These calculated values have been blurred a little, so none is exact.

The short answer is that the approximate PBE0 binding energy of the complex for F_O (q = +1) + Vac_Al (q = -3) → (F_O–Vac_Al) (q = -2) (energy released on pairing) for the F-vacancy pair (FO–VAl) in α-Al2O3 (R-3c) (remark: v_Al can rearrange into a lower defect) is 1.67 eV.
Note that the approximate HSE06 binding energy of the complex for p-type limit, E_F = E_v (energy released on pairing) for Mg on Al's site next to a vacancy of O in rhombohedral LaAlO3 (R-3c) is about 0.13 eV.
The value we adopt for the approximate HSE06 binding energy of the complex for Hf_Al (q = +1) + H_i (q = -1) → (Hf_Al–H_i) (q = 0) (energy released on pairing) of the Hf-H pair (Hf_Al–H_i) in wurtzite AlN is 1.63 eV.
As for the Sn-N pair (Sn_Hf–N_i) in monoclinic HfO2 (P21/c) (remark: N_i can rearrange into a lower defect), the binding energy of the complex for Sn_Hf (q = 0) + N_i (q = -1) → (Sn_Hf–N_i) (q = -1) (energy released on pairing) with approximate HSE06 comes out at about 0.43 eV.
The approximate HSE06 number for the binding energy of the complex for Vac_Ga (q = -3) + Vac_O (q = +2) → (Vac_Ga–Vac_O) (q = -1) (energy released on pairing) of the vacancy-vacancy pair (VGa–VO) in InGaZnO4 (P2/m, ordered alloy) (remark: v_Ga can rearrange into a lower defect) is 3.46 eV.
The approximate HSE06 prediction for the binding energy of the complex for p-type limit, E_F = E_v (energy released on pairing) of As on Si's site next to interstitial N in 4H-SiC (P63mc) (remark: N_i can rearrange into a lower defect) is -0.4 eV.
If approximate r2SCAN is used for the Al-Sn pair (AlSi–SnSi) in alpha-quartz SiO2 (P3221), the resulting binding energy of the complex for Al_Si (q = 0) + Sn_Si (q = 0) → (Al_Si–Sn_Si) (q = 0) (energy released on pairing) is 0.1 eV.
The table lists the approximate HSE06 binding energy of the complex for Sc_Si (q = -1) + Vac_Si (q = -1) → (Sc_Si–Vac_Si) (q = -2) (energy released on pairing) for the Sc-vacancy pair (ScSi–VSi) in 4H-SiC (remark: Sc_Si–v_Si(-2) can rearrange into a lower defect; Sc_Si–v_Si can rearrange into a lower defect; v_Si can rearrange into a lower defect) as about -0.31 eV.
For the binding energy of the complex for Ca_Ga (q = -1) + Li_Ga (q = +1) → (Ca_Ga–Li_Ga) (q = 0) (energy released on pairing) for the Ca-Li pair (CaGa–LiGa) in monoclinic Ga2O3, the approximate HSE06 value is 1.5 eV.
This section concerns the Mg-vacancy pair (MgSi–VO) in α-quartz SiO2 (P3221), whose binding energy of the complex for Mg_Si (q = -1) + Vac_O (q = 0) → (Mg_Si–Vac_O) (q = -1) (energy released on pairing) in approximate PBE0 is 2.71 eV.
In this work, the binding energy of the complex for Ca_La (q = 0) + Sr_La (q = 0) → (Ca_La–Sr_La) (q = 0) (energy released on pairing) for Ca on La's site next to Sr on La's site in rhombohedral LaAlO3 (R-3c) at the approximate HSE06 level is about 0.2 eV.
In the case of Al on Zr's site next to Si on Hf's site in HfZrO4 (Pc, an ordered alloy) (remark: some electrons of Al_Zr–Si_Hf(-3) may be the host's own; some electrons of Si_Hf(-2) may be the host's own), the binding energy of the complex for n-type limit, E_F = E_c (energy released on pairing) from approximate HSE06 is about -0.42 eV.
If approximate r2SCAN is used for the C-Ge pair (CO–GeAl) in sapphire (Al2O3) (remark: C_O–Ge_Al(+5) may not be converged; C_O(+4) may not be converged), the resulting binding energy of the complex for C_O (q = +4) + Ge_Al (q = +1) → (C_O–Ge_Al) (q = +5) (energy released on pairing) is -1.37 eV.
Within the approximate HSE06 approximation, the binding energy of the complex for Vac_Hf (q = 0) + H_i (q = +1) → (Vac_Hf–H_i) (q = +1) (energy released on pairing) for a vacancy of Hf next to interstitial H in HfSiO4 (I41/amd) (remark: the host may rearrange around v_Hf–H_i(+1)) takes the value about 2.04 eV.
The binding energy of the complex for p-type limit, E_F = E_v (energy released on pairing) obtained with approximate HSE06 for the Sc-Ti pair (ScSi–TiSi) in 4H-SiC is about 0.39 eV.
